formula & space group & case & functional & remark & result \\
\hline
InGaSb (In fraction 0.3125)/InGaSb (In fraction 0.5) grown on In₀.₄₃₇₅Ga₀.₅₆₂₅Sb(001) & - & - & ML-HSE06 with spin–orbit coupling & this method failed a lab check & valence-band offset (first layer minus the second layer) 0.02 eV \\
RuSb₂ (ruthenium diantimonide) & #58 & (010) face, from the bulk band edges & ML-HSE06 & - & IP 5.23 eV \\
Y₄AlS₃ & #221 & (100) face & ML-r²SCAN & - & E_surf 0.74 J/m² \\
TiNiPtCu & #166 & - & ML-r²SCAN & - & plasma frequency 3.92 eV \\
Ti5Zn11Pt6Rh4 & Pmn21 & - & ML-r²SCAN & - & E_f -0.67 eV/atom \\
amorphous In46Si26Zn21Hf7 oxide & - & - & ML-r2SCAN with HSE06's shift & a learned potential made the glass; this method failed a lab check & predicted Tauc gap 3.12 eV \\
HfTi3O8 & P-1 & O migration by the vacancy mechanism, charge: -2, path: the easiest & ML-HSE06 on a learned potential's paths & - & activation barrier for hopping 0.74 eV \\
InGaAs (In fraction 0.75)/In₀.₆₂₅Al₀.₃₇₅As₀.₈₁₂₅Sb₀.₁₈₇₅ grown on InP(001) & - & - & ML-HSE06 with spin–orbit coupling & this method failed a lab check & conduction-band offset (second layer minus the first layer) 0.49 eV \\
HfCo₂–ZnO(101̄0) interface & - & - & ML-r2SCAN with HSE06 band edges & this method failed a lab check & Schottky barrier height for electrons -0.28 eV \\
β-(Al₀.₆₂₅Ga₀.₃₇₅)₂O₃/β-Al₀.₅In₀.₂₅Ga₁.₂₅O₃ grown on β-Al₀.₅In₀.₅GaO₃(001) & - & - & an ML model of a dielectric-dependent hybrid with spin–orbit coupling & this method failed a lab check & valence-band offset (first layer minus the second layer) -0.22 eV \\
Ti₁₁H₈CuN₃O₃S & #2 & - & ML-r2SCAN+rVV10 & - & predicted VBM–CBM gap 0.00 eV \\
CaSnO₃/SrHf₀.₂₅Sn₀.₇₅O₃ grown on LSAT(001) & - & - & an ML model of a dielectric-dependent hybrid with spin–orbit coupling & this method failed a lab check & valence-band offset (first layer minus the second layer) -0.08 eV \\
NdOBr (neodymium oxide bromide) & #14 & (101̄) face & ML-r2SCAN+rVV10 & - & E_surf 0.61 J/m² \\
ZrB₁₂–BeTe(001) interface & - & - & ML-r²SCAN & - & interface energy E_int 1.45 J/m² \\
K(110)/ThO₂(110) (fluorite type) stack & - & - & ML-r2SCAN+rVV10 & this method failed a lab check & interfacial cleavage energy 0.59 J/m² \\
amorphous Zr68Ti22Lu10 oxide & - & - & ML-r²SCAN & a learned potential made the glass & total dielectric constant (electronic + ionic) 23.7 \\
Pnma BaCu2Se2(001) on F-43m ZnTe(110) & - & - & ML-r2SCAN+rVV10 with HSE06 band edges & - & valence-band offset (film minus the substrate) 0.25 eV \\
InAsP (P fraction 0.375)/In₀.₆₈₇₅Al₀.₂₅Ga₀.₀₆₂₅As₀.₉₃₇₅P₀.₀₆₂₅ grown on InP(001) & - & - & ML-HSE06 with spin–orbit coupling & this method failed a lab check & valence-band offset (first layer minus the second layer) 0.06 eV \\
Cs₂IrSnW₂O₈(AsO₄)₂ & #143 & (101̄2) face & ML-r²SCAN & - & E_surf 0.43 J/m² \\
Ba₁₂Ta₃O₁₇ & #71 & - & ML-r²SCAN & - & incompressibility 90 GPa \\
P6₃/mmc Re(101̄1)/P4₂/mnm ZnF₂(100) contact & - & - & ML-r2SCAN+rVV10 with HSE06 band edges & this method failed a lab check & Schottky barrier height for electrons 1.83 eV \\
LuBiO4 & P2/c & (11-1) surface & ML-r²SCAN & - & E_surf 0.94 J/m² \\
AuTl₃Bi & #136 & - & ML-HSE06 & - & predicted VBM–CBM gap 0.00 eV \\
NaAlTi₂O₆ & #15 & - & ML-r²SCAN & - & high-frequency dielectric constant 3.56 \\